Predictions of a model fitted to DFT for known or invented materials (not first-principles results)

Crystal & Space group & System & Method & Remark & Result \\
\hline
monoclinic Ga$_2$Se$_5$ & C2/m, #12 & neutral missing selenium atom, Se-rich & ML-r2SCAN+rVV10 & - & formation energy 1.2 eV \\
interface between IrSi and AlGaN$_2$(000$\bar{1}$) & - & - & ML-r2SCAN with HSE06 band edges & this method failed a lab check & electron barrier 1.6 eV \\